# ML estimates for real and hypothetical materials (not calculations)

tetragonal Al8CuLa4NiPd2 in No. 75; ML-DFT-r2SCAN; Poisson's ratio ν: 0.272
tetragonal FGd3O6SY2 in No. 129; ML-r2SCAN + SOC; band gap Eg including spin-orbit coupling (r2SCAN): 3.02 eV
Ca3Pt3Mg in Cmcm; ML-DFT-r2SCAN; imaginary part of the dielectric function at 633 nm: 10.2
LaYCr6 in P-62m; ML-DFT-r2SCAN; minimum plasma energy ħω_p: 1.11 eV
orthorhombic Pt5RhSc2 in No. 55; ML-DFT-r2SCAN; ratio of bulk to shear moduli (K/G): 2.18
orthorhombic Ba2O10P2Sr in No. 43, at 300 kelvin; ML-r2SCAN+U; frequency at 90% cumulative lattice thermal conductivity: 116 cm^-1
cubic H6IrKMn in No. 216; ML-r2SCAN shifted to the HSE06 gap + SOC; Abbe number Vd: 23.9
Sc2Hf2Sn2N in I4/mmm; ML-DFT-r2SCAN; interband ε2 at 1.5 eV: 17.6